Estimates for ideal, clean interfaces

Task: estimate the estimated r²SCAN+rVV10 result for a Pt (001) coating on brookite-structured TiO2 (110) (remark: this method failed a lab check: a work of adhesion's change between two substrates).
Answer: W_sep 1.1 J m⁻²

Task: estimate the estimated r²SCAN+rVV10 result for rhombohedral NaNO3 (10-11)/cubic BeSe (110).
Answer: W_sep 0.2 J m⁻²

Q: What does estimated r²SCAN+rVV10 give for B2 VTc (111)/rhombohedral NaInSe2 (10-11) (remark: this method failed a lab check: work of separation)?
A: The W_sep is 2.2 J m⁻².

Q: What does estimated r²SCAN+rVV10 give for rhombohedral IrF3 (0001)/trigonal SnSe2 (0001)?
A: The W_sep is 1.2 J m⁻².